{"compound": "Al2Ca2Mn10O40Si4V", "space_group": "P-1, no. 2", "method": "ML-r2SCAN+U", "ΔHf [eV atom⁻¹]": -2.21}
{"compound": "crystalline WN/ZrO2 gate stack, with 2 O/nm² at the interface", "method": "ML-DFT-r2SCAN", "remark": "a learned potential made the glass; this method failed a lab check", "effective work function of the metal on the dielectric [eV]": 4.15}
{"compound": "Ra2MnS3", "space_group": "Pnma", "method": "ML-G0W0 with spin-orbit coupling", "predicted Eg [eV]": 3.22}
{"compound": "amorphous Ga63Co29B8", "method": "ML-DFT-r2SCAN", "remark": "a learned potential made the glass", "formation energy E_f [eV atom⁻¹]": 0.03}
{"compound": "C18H34N4O6", "space_group": "P-1", "method": "ML-r2SCAN+rVV10", "predicted Eg [eV]": 4.43}
{"compound": "SSe3W2", "space_group": "P3m1, no. 156", "system": "substitutional Nb on the W site, optimal growth conditions for forming the defect", "method": "ML-r2SCAN+rVV10 with HSE06 band edges", "remark": "further charges may be stable", "formation energy ΔEf with the Fermi level at the center of the bandgap [eV]": -0.44}
{"compound": "CsF4Lu", "space_group": "Pmma, no. 51", "method": "ML-DFT-HSE06", "electronic part of the relative permittivity (εel)": 2.15}
{"compound": "Cs2InS2I", "space_group": "I-4m2", "method": "ML-DFT-HSE06", "predicted Eg [eV]": 3.25}